compound	symmetry	system	theory	remark	result
Al5 La1 O9	#14	at 300 K	ML-r2SCAN	-	isotopically pure lattice thermal conductivity 4.0 W/(m K)
Cu1 In1 S3 Zn1	#8	substitutional F impurity at the S site	ML-HSE06	further charges may be stable	transition level above valence band (+1/0) 1.27 eV
Bi1 Mg1 O5 V1	#14	Bi-on-Mg antisite defect	ML-HSE06	further charges may be stable	transition level above valence band (+1/0) 3.49 eV
Co1 Cr3 La4 O12	#2	-	ML-r2SCAN+U and HSE06	-	static dielectric constant 22.3
Pnma CaZrO3(100) on I-42d AgGaTe2(101)	-	-	ML-r2SCAN+rVV10	this method failed a lab check	work of separation 0.62 J/m²
amorphous Ga–Si–Te (7 at.% Ga, 19 at.% Si and 74 at.% Te)	-	-	ML-r2SCAN+D3	a learned potential made the glass	formation energy 0.00 eV/atom
amorphous Si–As–Se–S (9 at.% Si, 10 at.% As, 55 at.% Se and 26 at.% S)	-	-	ML-r2SCAN+rVV10	a learned potential made the glass	Young's modulus 11.5 GPa
Ba1 Ca2 O1 Sb2 Sr1	#35	-	ML-r2SCAN+rVV10	without LO-TO splitting	highest zone-center phonon frequency 332 cm-1
Bi4 Hf1 Ni4 Zr2	#121	-	ML-r2SCAN	-	hole mass 0.66 m_e
amorphous Se82Mg18 oxynitride with 8% N	-	-	ML-r2SCAN	a learned potential made the glass	estimated gap with tail states 2.84 eV
Ba2BiInSe5	Cmc21	As on Se's site	ML-r2SCAN+rVV10 with HSE06 band edges	further charges may be stable	transition level above valence band (0/-1) 0.48 eV
Bi6ZrO12	R-3	-	ML-r2SCAN+rVV10, from the Fermi surface	-	mean plasma frequency 1.30 eV